Calculated results with some random noise added

polar orthorhombic HfO2, complex of Ti substituting for Hf and a H atom at an interstitial site
functional: approximate HSE06
binding energy for all-neutral constituents: 2.09 eV

4H-SiC [P63mc], As_Si-O_i complex
functional: approximate HSE06
ε(+1/-1) − E_V: 2.37 eV

wurtzite GaN, Mg_Ga substitutional defect paired with Ca on the Ga sublattice at nearest-neighbour distance
functional: approximate HSE06
remark: the host may rearrange around Ca_Ga–Mg_Ga(+1)
transition level above valence band (+1/0): 0.05 eV

α-quartz SiO2, one Hf atom in place of a host Si atom adjacent to substitutional B on the Si site
functional: approximate HSE06
remark: the host may rearrange around B_Si–Hf_Si(+1)
+1/0 level relative to the VBM: 0.38 eV